Machine-learning estimates for real and hypothetical materials.

Within ML-r2SCAN and r2SCAN+rVV10, monoclinic C3H7N3O4S [No. 14] is found to have a static permittivity of 4.27.

P-3m1 Nd2O2S(01-11) on Fm-3m Xe(110) was studied in ML-r2SCAN+rVV10 (remark: this method failed a lab check), where its work of separation equals 0.19 J/m².

P43212 Cu2S(100) on I-42d ZnGeAs2(110) was studied in ML-r2SCAN+rVV10 with HSE06 band edges, where its valence offset (film less substrate) equals -0.47 eV.

Within ML-r2SCAN+rVV10 with HSE06 band edges, Fm-3m Pd(100) on I4/mmm Ba4As2O(001), fit 3 (remark: this method failed a lab check) is found to have an electron barrier of 0.25 eV.

Within ML-r2SCAN+rVV10 with HSE06 band edges, Si on the Se site (Si_Se) in hexagonal Rb2Se2 [No. 189] (remark: further charges may be stable) is found to have a transition level above valence band (+1/0) of 0.78 eV.

La on the Ba site (La_Ba) in monoclinic Ba2ThZrO6 [No. 14] (growth conditions most conducive to defect formation) was studied in ML-r2SCAN with HSE06 band edges (remark: further charges may be stable), where its formation energy with Fermi level in mid gap equals -1.15 eV.

the InP/In0.25Ga0.75As0.25Sb0.75 heterojunction, (001) orientation, at the in-plane lattice constant of InAs was studied in ML-HSE06 with spin–orbit coupling (remark: this method failed a lab check), where its electron barrier from the first layer into the second equals 0.11 eV.

SiO2–MgO–Y2O3–Sc2O3 glass (61.7 mol% SiO2, 24 mol% MgO, 10.3 mol% Y2O3, 4 mol% Sc2O3) was studied in an ML model of a learned potential, where its density equals 3.10 g/cm³.